Q: What does ML-r²SCAN+rVV10 give for Sr6N3FCl2 (P-3m1)?
A: The effective mass of a hole (m*_h) is 13.4 m0.

Task: estimate the ML-r²SCAN+rVV10 result for Ca₃LaSb₃ (P2₁3, No. 198).
Answer: effective mass of a hole (m*_h) 0.35 m0

Task: estimate the ML-r²SCAN+rVV10 result for Rb₇BaGd₇Sn₅Te₂₀ (R3̄m, No. 166).
Answer: effective mass of a hole (m*_h) 0.58 m0

Q: What does ML-r2SCAN give for Ga2Se2S (Cc)?
A: The effective mass of a hole (m*_h) is 1.07 m0.

Q: What does ML-r2SCAN give for Ba3S4O12 (Im-3)?
A: The effective mass of a hole (m*_h) is 11.5 m0.

Q: What does ML-r²SCAN+rVV10 give for C₈H₁₄N₂O₉ (P2₁, No. 4)?
A: The effective mass of a hole (m*_h) is 11.8 m0.

Task: estimate the ML-r2SCAN result for Ac₂TiO₅ (C2/c, No. 15).
Answer: effective mass of a hole (m*_h) 3.7 m0

Task: estimate the ML-r2SCAN result for Na3SrTlNi2O5 (C2/c).
Answer: effective mass of a hole (m*_h) 8.2 m0

Q: What does ML-r²SCAN+U give for CaLaCoRuO₆ (P2₁, No. 4)?
A: The effective mass of a hole (m*_h) is 5.2 m0.

Task: estimate the ML-r²SCAN+rVV10 result for C₁₀H₁₁ClCuN₄O (P1̄, No. 2).
Answer: effective mass of a hole (m*_h) 16.5 m0

Q: What does ML-r²SCAN+U give for U2CoAsO9 (Cmc21)?
A: The effective mass of a hole (m*_h) is 9.5 m0.

Task: estimate the ML-r2SCAN result for MgNiSnO4 (P4122).
Answer: effective mass of a hole (m*_h) 6.3 m0

Q: What does ML-r2SCAN give for Rb₂SrP₂O₆ (R3̄m, No. 166)?
A: The effective mass of a hole (m*_h) is 1.64 m0.

Task: estimate the ML-r2SCAN result for CsMgAsO₄ (P2₁/m, No. 11).
Answer: effective mass of a hole (m*_h) 6.4 m0

Q: What does ML-r2SCAN give for silver hexafluoroaluminate (R3̄c, No. 167)?
A: The effective mass of a hole (m*_h) is 13.6 m0.

Task: estimate the ML-r2SCAN result for RbPt₂S₃ (R3̄m, No. 166).
Answer: effective mass of a hole (m*_h) 2.10 m0

Task: estimate the ML-r²SCAN+rVV10 result for C14H14INO (P21).
Answer: effective mass of a hole (m*_h) 7.4 m0

Q: What does ML-r²SCAN+rVV10 give for C₁₀H₁₃NO (P1, No. 1)?
A: The effective mass of a hole (m*_h) is 8.2 m0.

Q: What does ML-r2SCAN give for RhHf₇O₁₆ (R3, No. 146)?
A: The effective mass of a hole (m*_h) is 9.0 m0.

Task: estimate the ML-r²SCAN+U result for Ca₂HfPoO₆ (I4/m, No. 87).
Answer: effective mass of a hole (m*_h) 0.99 m0

Task: estimate the ML-r²SCAN+rVV10 result for BaGe₂Cl₆ (C2/m, No. 12).
Answer: effective mass of a hole (m*_h) 2.18 m0

Q: What does ML-r²SCAN+rVV10 give for C₁₆H₁₁BrN₂O₃ (P1̄, No. 2)?
A: The effective mass of a hole (m*_h) is 8.3 m0.

Q: What does ML-r²SCAN+rVV10, averaged at 300 K give for CaGa₂Se₂S₂ (R3̄m, No. 166)?
A: The average hole effective mass is 1.80 m0.

Q: What does ML-r2SCAN give for BaCa2SiTeO7 (P-1)?
A: The effective mass of a hole (m*_h) is 3.9 m0.

Task: estimate the ML-r²SCAN+U result for KCa3Co4O14 (P1).
Answer: effective mass of a hole (m*_h) 8.4 m0

Q: What does ML-HSE06 with spin-orbit coupling where it matters, averaged at 300 K, over all directions give for BaCaIn₂Ga₂N₄ (P2₁/m, No. 11)?
A: The average effective mass of holes with the HSE06 hybrid functional is 0.62 m0.

Q: What does ML-r²SCAN+rVV10 give for C₈H₁₆AgIN₂ (C222₁, No. 20)?
A: The effective mass of a hole (m*_h) is 3.5 m0.

Q: What does ML-r²SCAN+rVV10 give for C₁₉H₁₇BrO₂ (P2₁, No. 4)?
A: The effective mass of a hole (m*_h) is 9.6 m0.

Q: What does ML-r²SCAN+rVV10 give for Ba₃Sr₉Sc₄P₁₂ (C222, No. 21)?
A: The effective mass of a hole (m*_h) is 1.44 m0.

Task: estimate the ML-r²SCAN+U+rVV10 result for Rb₂LiTiBr₆ (P1̄, No. 2).
Answer: effective mass of a hole (m*_h) 6.5 m0

Task: estimate the ML-r2SCAN result for Sc6MoW2O18 (R3).
Answer: effective mass of a hole (m*_h) 5.6 m0

Task: estimate the ML-r2SCAN result for Na₃Bi₂PuS₆ (C2/m, No. 12).
Answer: effective mass of a hole (m*_h) 13.8 m0